Estimates from a network trained on simulations for real and hypothetical materials (not first-principles results).

Calculations on C11H12N4O7S (31-1) (No. 1) with ML-r²SCAN+rVV10 yield a surface energy γ of 0.18 J/m².
With ML-r²SCAN, we obtain for As2Ge2Se5 (No. 164) (temperature: 300 K) an isotopically pure lattice thermal conductivity of 1.37 W m-1 K-1.
With an ML model of a dielectric-dependent hybrid+SOC, we obtain for Ba0.5Ca0.5HfO3/SrZr0.25Sn0.75O3 on Ba0.5Pb0.5Sn0.5Ti0.5O3(001) (remark: this method failed a lab check) a band offset CBM(SrZr0.25Sn0.75O3) − CBM(Ba0.5Ca0.5HfO3) of -0.74 eV.
With ML-r²SCAN+rVV10, we obtain for Pu3S8Tl4Zr (No. 62) a heat of formation of -1.48 eV atom⁻¹.